These calculated values have been blurred a little, so none is exact

crystal	symmetry	system	functional	remark	result
4H-silicon carbide	-	O_C-B_Si pair	approximate HSE06	-	ε(+/0) − Ev 3.41 eV
hexagonal lanthanum oxide	P-3m1, No. 164	Si_La-Hf_La pair	approximate HSE06	the host may rearrange around Hf_La–Si_La(0)	ε(2+/0) − Ev 4.26 eV
HfSiO4	I41/amd	P on Si's site next to Si on Hf's site	approximate HSE06	-	ε(+/0) − Ev 5.43 eV
w-aluminum nitride	-	Zn_Al-Ge_Al pair	approximate HSE06	-	ε(+/0) − Ev 0.6 eV
α-alumina	-	Si_Al-C_Al pair	approximate HSE06	C_Al–Si_Al(-2) has rearranged away from the named sites; the host may rearrange around C_Al–Si_Al(-2)	ε(-/2-) − Ev 5.47 eV
wurtzite gallium nitride	-	B_Ga	approximate HSE06	-	ε(+/0) − Ev -0.29 eV
polar orthorhombic hafnium oxide	Pca21, No. 29	Sc_Hf-F_O pair	approximate HSE06	-	ε(+/0) − Ev 0.34 eV
HfZrO4	Pc	interstitial O next to interstitial O, an ordered alloy	approximate HSE06	-	ε(2+/0) − Ev 0.92 eV
baddeleyite (zirconia)	-	O_i-O_i pair	approximate HSE06	O_i–O_i(0) is lower with its parts further apart	ε(+/0) − Ev 0.63 eV
alpha-quartz silica	P3221, No. 154	Ga_Si-C_O pair	approximate HSE06	C_O–Ga_Si can rearrange into a lower defect	ε(-/2-) − Ev 6.04 eV
diamond cubic Si	Fd-3m	In on Si's site next to Pt on Si's site	approximate HSE06	-	ε(+/0) − Ev 0.65 eV
zinc blende indium phosphide	F-43m, No. 216	V_P	approximate HSE06	-	ε(3+/+) − Ev 0.57 eV